Properties predicted by machine learning for real and hypothetical materials (not simulated directly):

When Br₇ClPb₃Zn (space group P-1) is calculated with ML-r2SCAN+rVV10, the effective mass of electrons is 0.8 m₀.